All results below come from a machine-learned surrogate that estimates what the named method would give; none is a calculation or measurement. Some random noise has been added.

The interstitial binding energy (relative to the existing neutral cluster and a distant neutral interstitial, positive if bound) for one Au atom in an interstitial position bound to a dopant-vacancy complex of composition Al2V in Ge, according to estimated HSE06, is about 4.5 eV.
In the estimated r2SCAN+rVV10 description of C40-type NbSi2(0001) covered first with N at a coverage of 0.78 ML and then with In(101) (remark: this method has passed no lab check, and failed one on pairs that react), the interfacial work of separation (both surfaces relaxed, impurity retained by the one that binds it more strongly) is 0.6 J/m².
Property: work of separation (relaxed separated slabs minus the joined interface, per unit area, with the impurity on its preferred side); system: tetragonal zirconia-type ZrO2(101) coated with Ta(110), with 13.2 atoms/nm² of N at the boundary (remark: not checked against measurements); estimated r2SCAN value: 0.5 J/m2.
Estimated r2SCAN | the S_i defect sitting between the RhSi (FeSi type) film and the Si(001) surface (remark: an idealized interface) | dopant segregation energy (best interface site relative to the semiconductor interior, negative if the interface is preferred) | -1.7 eV
The estimated r2SCAN number for the dopant segregation energy (positive if the dopant prefers the semiconductor interior to every interface site) of a single As atom replacing Si at the interface that SiGe(110) forms with Nb (remark: an idealized interface) is -1.4 eV.
Note on the In(101)/C40-type NbSi2(0001) interface with 1.11 ML of N (remark: this method has passed no lab check, and failed one on pairs that react): work of adhesion (energy per area to part the interface into relaxed surfaces, leaving the impurity where the energy is lower) with estimated r2SCAN+rVV10 is 0.9 J/m².
Evaluating the work of separation for an overlayer of Au(111) on Sr-ended SrHfO3(101) (orthorhombic perovskite structure) with an amount of Cl equivalent to 0.82 ML at the buried interface (remark: this method failed a lab check: a work of adhesion's change between two substrates) with estimated r2SCAN+rVV10 gives 1.03 J/m².
When the centre in bixbyite Sc2O3 resulting from the capture of one Li atom in an interstitial position by the Sc monovacancy (remark: all defects neutral) is treated with estimated HSE06, the pairwise binding energy is about 6.02 eV.
[estimated r2SCAN] The relaxed separation energy per unit area for the Pb(111)-on-Ti-ended Mn5Si3-type Ti5Si3(10-11) interface carrying H at a dose of 6.6e14 cm^-2 (remark: not checked against measurements) is about 0.9 J/m2.
[estimated HSE06] The pair binding energy for a defect pair in SiGe, ordered as zinc blende (the real alloy is random) with substitutional vanadium on the Si site next to Se substituting for Si (remark: all defects neutral) is about 1.43 eV.
The estimated HSE06 interstitial trapping energy for a single Ag interstitial attached to a vacancy whose nearest neighbours include one S in Ge (Fd-3m) (remark: all defects neutral) is 3.22 eV.
Within estimated HSE06, the incremental interstitial binding energy for silicon containing one Cr atom in an interstitial position attached to the SeV complex (remark: all defects neutral) comes to 2.6 eV.
System: an extra Li atom between lattice sites held at a cluster of two Mg substituted next to a vacancy in Si (Fd-3m); functional: estimated HSE06; trapping energy (energy released when the neutral cluster binds one more neutral interstitial): 1.0 eV.
Within estimated r2SCAN, the relaxed work of separation (cost per unit area of detaching the film, with the impurity on the more favourable face) for a layer of Cu(111) on a substrate of B-ended Mo2B(001) (CuAl2 structure) with 1/4 ML of S sandwiched between them (remark: not checked against measurements) comes to about 0.98 J/m2.
The estimated r2SCAN+rVV10 data give the work of separation (relaxed, with the impurity staying on whichever surface gives the lower energy) for Au(111) on rock salt-type TiN(110) with Cl at 9.9 atoms per nm² where the two meet (remark: this method has passed no lab check, and failed one on pairs that react) as 0.9 J/m².
Estimated bulk-to-interface segregation energy for the Li_i defect at the TiAl3/Ge(111) interface (remark: an idealized interface) (estimated r2SCAN): -1.0 eV.
For reference, the estimated HSE06 binding energy (separated minus paired, all defects neutral) for silicon containing the Ti interstitial and a single Au atom replacing Si as nearest neighbours is 1.3 eV.
